{"compound": "K2Hg7N8Br6", "space_group": "C2/m", "method": "ML-DFT-r2SCAN", "bulk modulus B0 [GPa]": 20.9}
{"compound": "Li6AlBr9", "space_group": "P-31m", "method": "ML-r2SCAN+rVV10", "bulk modulus B0 [GPa]": 26.1}